Estimated by a model fitted to DFT

ML-r2SCAN run on ZnTe (zinc telluride), V_Zn-mediated Si_Zn diffusion, q = 0 finished: migration barrier = 1.92 eV
surrogate HSE06 run on monoclinic hafnium dioxide, Cᵢ-Nb_Hf associate (remark: shallow levels aren't counted) finished: (3-/4-) transition level above the valence band = 5.6 eV
estimated r2SCAN run on bixbyite scandium(III) oxide, interstitial Mn diffusion, q = +4 finished: migration barrier = 1.84 eV
ML-r2SCAN run on bixbyite indium sesquioxide, interstitial H diffusion, q = +1 finished: migration barrier = 0.98 eV
surrogate HSE06 run on 2H-WS2 (P63/mmc), Ge on W's site next to interstitial Ni finished: complex binding energy (Ge_W′′ + Niᵢ• ⇌ (Ge_W–Niᵢ)′, positive means attraction) = 1.27 eV
surrogate HSE06 run on 4H-carborundum, Re_C-P_C associate finished: complex binding energy (P_C• + Re_C× ⇌ (P_C–Re_C)•, positive means attraction) = 0.05 eV
ML-r2SCAN run on orthorhombic disilicon dinitride oxide, V_N-mediated S_N diffusion, q = +4 finished: migration barrier = 3.45 eV
surrogate HSE06 run on ZnSe (F-43m), Ge migration by the interstitial mechanism, zinc-blende, charge -2 finished: migration barrier = 0.98 eV
ML-predicted HSE06 run on monoclinic gallia, Nᵢ-Be_Ga associate (remark: shallow levels aren't counted) finished: (-/2-) double acceptor level above the valence band = 3.53 eV
ML-estimated HSE06 run on zircon-type hafnium orthosilicate, F_O-B_Hf associate finished: complex binding energy (B_Hf• + F_O• ⇌ (B_Hf–F_O)••, positive means attraction) = 0.61 eV
surrogate HSE06 run on α-quartz silicon dioxide, Crᵢ-Mg_Si associate finished: complex binding energy (Mg_Si′ + Crᵢ•• ⇌ (Mg_Si–Crᵢ)•, positive means attraction) = 4.29 eV
surrogate HSE06 run on ordered Hf₀.₅Zr₀.₅O₂ (Pc), V_Zr-Li_Hf associate, an ordered alloy (remark: shallow levels aren't counted) finished: (0/-) acceptor level above the valence band = 1.14 eV
ML-predicted HSE06 run on hexagonal La2O3 (P-3m1), C on La's site next to Te on O's site (remark: shallow levels aren't counted) finished: (3+/+) transition level above the valence band = 1.8 eV
surrogate r2SCAN run on ZrO2 (P21/c), Pd migration by the interstitial mechanism, monoclinic, charge +4 finished: migration barrier = 3.32 eV
estimated r2SCAN run on corundum aluminium oxide, interstitial Ni diffusion, q = +1 finished: migration barrier = 2.16 eV
ML-r2SCAN run on ZnO (zinc(II) oxide), V_O-mediated Se_O diffusion, q = 0 finished: migration barrier = 2.76 eV
surrogate HSE06 run on InGaZnO₄ (indium gallium zinc oxide) (P2/m), P_In-Nb_In associate, an ordered alloy (remark: shallow levels aren't counted) finished: (4+/2+) transition level above the valence band = 2.26 eV
ML-estimated r2SCAN run on Rh (Fm-3m), F migration by the interstitial mechanism, fcc finished: migration barrier = 0.85 eV
estimated HSE06 run on anatase TiO2 (I41/amd), B on Ti's site next to C on O's site (remark: shallow levels aren't counted) finished: (+/0) donor level above the valence band = 3.6 eV
estimated r2SCAN run on GaAs (gallium(III) arsenide), V_As-mediated C_As diffusion, q = +2 finished: migration barrier = 2.33 eV
estimated HSE06 run on Ge (germanium), Zn_Ge-Bi_Ge associate finished: complex binding energy (Bi_Ge• + Zn_Ge′′ ⇌ (Bi_Ge–Zn_Ge)′, positive means attraction) = 0.8 eV
surrogate r2SCAN run on YF3 (Pnma), Au migration by the interstitial mechanism, orthorhombic, charge +1 finished: migration barrier = 1.11 eV
ML-HSE06 run on zinc-blende Si₀.₅Ge₀.₅ (F-43m), Ta_Si-P_Si associate, an ordered alloy finished: complex binding energy (neutral defects, positive means attraction) = 0.42 eV
ML-HSE06 run on α-quartz germanium oxide, interstitial Mn diffusion, q = +3 finished: migration barrier = 0.36 eV
surrogate HSE06 run on molybdenite (molybdenum(IV) sulfide) (P6₃/mmc), C_S-B_Mo associate finished: complex binding energy (B_Mo′ + C_S′ ⇌ (B_Mo–C_S)′′, positive means attraction) = 0.42 eV
ML-predicted HSE06 run on alpha-BeO, pair made of an Ag atom occupying a Be lattice site and a C atom occupying an O lattice site finished: complex binding energy (Ag_Be′ + C_O× ⇌ (Ag_Be–C_O)′, positive means attraction) = 1.39 eV
ML-estimated HSE06 run on tetragonal strontium titanium oxide (I4/mcm), Naᵢ-Ag_Ti associate finished: complex binding energy (Ag_Ti• + Naᵢ• ⇌ (Ag_Ti–Naᵢ)••, positive means attraction) = 0.18 eV
surrogate r2SCAN run on bixbyite yttrium(III) oxide, interstitial Cl diffusion, q = -1 finished: migration barrier = 1.69 eV
estimated HSE06 run on AlN (aluminium nitride), Sn_Al-Si_N associate finished: complex binding energy (Si_N• + Sn_Al• ⇌ (Si_N–Sn_Al)••, positive means attraction) = 0.06 eV
ML-estimated r2SCAN run on CaF2 (Fm-3m), S migration by the vacancy mechanism, fluorite-type, on F's site, paired with a vacancy of F, charge +2 finished: migration barrier = 1.48 eV
ML-predicted HSE06 run on rutile stannic oxide, Si_Sn-Ag_Sn associate finished: complex binding energy (EF at the CBM, positive means attraction) = 0.45 eV